Values estimated by a neural network for materials that may not exist (not first-principles results)

With ML-r²SCAN, we obtain for Nb₄O₁₃Ra₃ (space group C2/c) an electron effective mass of 5.5 electron masses. With ML-r²SCAN, we obtain for a neutral Y vacancy in Ca₈Y₃Zn₃ (space group Immm) (yttrium-rich environment) a formation energy of 1.28 eV. With ML-r²SCAN, we obtain for U and Sn on each other's sites in U2Ni2Sn (space group P4/mbm) (charge: 0) an energy to exchange two nearby atoms of 1.81 eV. With ML-RPBE, we obtain for the (110) surface plane of CdS₈Zn₇ (space group F4̄3m) an adsorption energy of H by RPBE of 1.60 eV.